These calculated values have been blurred a little, so none is exact

## monoclinic HfO2, N atom occupying an O site beside Lu substituting for Hf
approximate HSE06 results
remark: the host may rearrange around Lu_Hf–N_O(+3); the host may rearrange around Lu_Hf–N_O(+2)
thermodynamic charge transition level (+3/+2) from the valence band: 1.91 eV